LaY3O6 [Cmc21] by ML-r2SCAN meta-GGA -> high-frequency dielectric constant 4.06
HgZnSe2 [Cm] by ML-r2SCAN and r2SCAN+rVV10 -> high-frequency dielectric constant 9.1
MoAl2O6 [P42/mnm] by ML-HSE06 hybrid DFT -> high-frequency dielectric constant 4.84
TaSnInO6 [P321] by ML-HSE06 hybrid DFT -> high-frequency dielectric constant 4.20